Surrogate-model predictions

With ML-predicted HSE06, we obtain for the Mo_C-V_C pair in charge state 0 in SiC in P63mc (4H) a migration barrier of 4.9 eV.